ML-r2SCAN with HSE06's shift gives 37.9Ga2O3·40GeO2·22.1HfO2 glass (remark: a learned potential made the glass; this method failed a lab check) an estimated optical band gap E_g from the Tauc plot of 4.08 eV.
ML-r2SCAN with HSE06's shift gives 50HfO2·22La2O3·28MgO glass (remark: a learned potential made the glass; this method failed a lab check) an estimated optical band gap E_g from the Tauc plot of 5.47 eV.
ML-r2SCAN with HSE06's shift gives amorphous W oxynitride with 40% N (remark: a learned potential made the glass; this method failed a lab check) an estimated optical band gap E_g from the Tauc plot of 3.00 eV.
ML-r2SCAN with HSE06's shift predicts that a-HfSiAlON (19.8 at.% Hf, 15 at.% Si, 1.8 at.% Al, 44.9 at.% O and 18.4 at.% N) (remark: a learned potential made the glass; this method failed a lab check) has an estimated optical band gap E_g from the Tauc plot of 4.19 eV.
ML-r2SCAN with HSE06's shift predicts that amorphous Si73Zr16Ca11 oxynitride with 67% N (remark: a learned potential made the glass; this method failed a lab check) has an estimated optical band gap E_g from the Tauc plot of 3.66 eV.
ML-r2SCAN with HSE06's shift predicts that Hf0.42Al0.29In0.29O1.08N0.42 glass (remark: a learned potential made the glass; this method failed a lab check) has an estimated optical band gap E_g from the Tauc plot of 3.30 eV.
ML-r2SCAN with HSE06's shift gives Hf27Sb66Te7 glass (remark: a learned potential made the glass; this method failed a lab check) an estimated optical band gap E_g from the Tauc plot of 1.21 eV.
ML-r2SCAN with HSE06's shift predicts that amorphous Nb33Zr25La24Hf18 oxide (remark: a learned potential made the glass; this method failed a lab check) has an estimated optical band gap E_g from the Tauc plot of 4.53 eV.
ML-r2SCAN with HSE06's shift predicts that amorphous W54Ni26La20 oxynitride with 61% N (remark: a learned potential made the glass; this method failed a lab check) has an estimated optical band gap E_g from the Tauc plot of 2.91 eV.
ML-r2SCAN with HSE06's shift gives amorphous Ge41P10Te49 (remark: a learned potential made the glass; this method failed a lab check) an estimated optical band gap E_g from the Tauc plot of 0.34 eV.
ML-r2SCAN with HSE06's shift gives Si0.4Sr0.27Hf0.21Nb0.12O1.258N0.355 glass (remark: a learned potential made the glass; this method failed a lab check) an estimated optical band gap E_g from the Tauc plot of 3.91 eV.
ML-r2SCAN with HSE06's shift predicts that 61.3Al2O3·21TiO2·17.7WO3 glass (remark: a learned potential made the glass; this method failed a lab check) has an estimated optical band gap E_g from the Tauc plot of 4.22 eV.
ML-r2SCAN with HSE06's shift predicts that Y0.87Sr0.13O0.602N0.555 glass (remark: a learned potential made the glass; this method failed a lab check) has an estimated optical band gap E_g from the Tauc plot of 2.81 eV.
ML-r2SCAN with HSE06's shift gives Si0.91Sr0.09O1.743N0.111 glass (remark: a learned potential made the glass; this method failed a lab check) an estimated optical band gap E_g from the Tauc plot of 6.46 eV.
ML-r2SCAN with HSE06's shift predicts that 35.3La2O3·34.6ZrO2·15Bi2O3·15TiO2 glass (remark: a learned potential made the glass; this method failed a lab check) has an estimated optical band gap E_g from the Tauc plot of 3.83 eV.
ML-r2SCAN with HSE06's shift gives 32.5La2O3·60.9ZrO2·6.6HfO2 glass (remark: a learned potential made the glass; this method failed a lab check) an estimated optical band gap E_g from the Tauc plot of 5.22 eV.
ML-r2SCAN with HSE06's shift predicts that amorphous B30Ti29Te27Ni14 oxide (remark: a learned potential made the glass; this method failed a lab check) has an estimated optical band gap E_g from the Tauc plot of 3.85 eV.
ML-r2SCAN with HSE06's shift gives 35.6ZrO2·14.9Al2O3·25.3BaO·24.1HfO2 glass (remark: a learned potential made the glass; this method failed a lab check) an estimated optical band gap E_g from the Tauc plot of 5.42 eV.
ML-r2SCAN with HSE06's shift gives 66SiO2·19GeO2·8BaO·7ZnO glass (remark: a learned potential made the glass; this method failed a lab check) an estimated optical band gap E_g from the Tauc plot of 5.60 eV.
ML-r2SCAN with HSE06's shift predicts that Si0.83B0.17O0.918N0.665 glass (remark: a learned potential made the glass; this method failed a lab check) has an estimated optical band gap E_g from the Tauc plot of 5.21 eV.
ML-r2SCAN with HSE06's shift predicts that amorphous Hf64Zr25Al11 oxide (remark: a learned potential made the glass; this method failed a lab check) has an estimated optical band gap E_g from the Tauc plot of 5.33 eV.
ML-r2SCAN with HSE06's shift gives 50Nb2O5·35.2Al2O3·14.8HfO2 glass (remark: a learned potential made the glass; this method failed a lab check) an estimated optical band gap E_g from the Tauc plot of 4.33 eV.
ML-r2SCAN with HSE06's shift gives amorphous Si86Hf14 oxynitride with 5% N (remark: a learned potential made the glass; this method failed a lab check) an estimated optical band gap E_g from the Tauc plot of 5.92 eV.
ML-r2SCAN with HSE06's shift gives Si0.78Hf0.22O1.479N0.347 glass (remark: a learned potential made the glass; this method failed a lab check) an estimated optical band gap E_g from the Tauc plot of 4.94 eV.